Ca3In2Sn (Pmm2) / ML-r2SCAN meta-GGA / interband ε2 (0.5 eV): 19.9
Sr2Rh3Ga6 (P-62m) / ML-r2SCAN meta-GGA / interband ε2 (0.5 eV): 81